# Machine-learning estimates for possibly hypothetical materials (not first-principles results)

* Ba$_{0.5}$Sr$_{0.5}$Zr$_{0.25}$Ti$_{0.75}$O$_{3}$–KTaO$_{3}$ heterointerface grown on KTaO$_{3}$(001): an ML model of a dielectric-dependent hybrid with spin–orbit coupling (remark: this method failed a lab check) hole barrier from Ba$_{0.5}$Sr$_{0.5}$Zr$_{0.25}$Ti$_{0.75}$O$_{3}$ into KTaO$_{3}$ 0.23 eV
* In$_{0.375}$Ga$_{0.625}$As$_{0.3125}$P$_{0.6875}$–GaAs heterointerface grown on InAs(110): ML-HSE06 with spin–orbit coupling (remark: this method failed a lab check) electron barrier from In$_{0.375}$Ga$_{0.625}$As$_{0.3125}$P$_{0.6875}$ into GaAs -0.15 eV
* KAsS$_{2}$ (Cc): ML-DFT (r2SCAN) electron effective mass m* 1.07 m₀
* HfGe$_{2}$/BeTe (001) Schottky junction: ML-DFT (r2SCAN) interfacial energy γ 0.40 J/m^2
* La$_{9}$Bi$_{5}$O$_{5}$ (P4/n): ML-r2SCAN+rVV10 E$_{form}$ -2.35 eV per atom
* amorphous Si78P17Hf5: ML-DFT (r2SCAN) (remark: a learned potential made the glass) gravimetric density 3.96 g cm⁻³
* Y (0001)/NaF (110): ML-r2SCAN+rVV10 with HSE06 band edges n-type barrier height 1.38 eV
* C5H7N3 (P212121): ML-r2SCAN+rVV10 E$_{form}$ -0.03 eV per atom
* Y$_{3}$Ge$_{5}$ (011) covered by ZrRu (110): ML-r2SCAN+rVV10 (remark: this method failed a lab check) work of separation (WoS) 2.99 J/m^2
* Sr$_{2}$Pd$_{3}$Ag (R$\bar{3}$m): ML-DFT (r2SCAN) electrical resistivity at 300 K 15.3 micro-ohm cm
* CaMgIn$_{3}$ (I4mm), (112) facet: an ML model of the study of adsorption in HSE06+D4 (starting from r2SCAN's structures) E$_{ads}$ of HCOO (HSE06+D4) -2.83 eV
* Li$_{5}$AuB$_{6}$C$_{6}$ (R$\bar{3}$m), (01$\bar{1}$2) facet: ML-RPBE DFT-RPBE OH adsorption energy -0.89 eV